| Formula | Method | Remark | Work of separation with slabs frozen at the interface geometry [J m⁻²] |
|---|---|---|---|
| Sc3Ru/amorphous Al2O3 | ML-DFT (r2SCAN) | a learned potential made the glass | 3.65 |
| W3V/amorphous HfSiO4, interfacial oxygen 7 nm⁻² | ML-DFT (r2SCAN) | a learned potential made the glass | 1.54 |
| crystalline HfTaC2/amorphous ZrO2 | ML-DFT (r2SCAN) | a learned potential made the glass | 2.17 |
| PtAu on amorphous HfO2 | ML-DFT (r2SCAN) | a learned potential made the glass | 0.98 |
| crystalline Ti3Nb/amorphous Al2O3, interfacial oxygen 7 nm⁻² | ML-DFT (r2SCAN) | a learned potential made the glass | 2.31 |
| Ba3Sr/amorphous ZrO2 | ML-DFT (r2SCAN) | a learned potential made the glass | 2.99 |
| Sb/amorphous Al2O3 | ML-DFT (r2SCAN) | a learned potential made the glass | 0.23 |
| crystalline Hf3AlN4/amorphous Al2O3 | ML-DFT (r2SCAN) | a learned potential made the glass | 1.60 |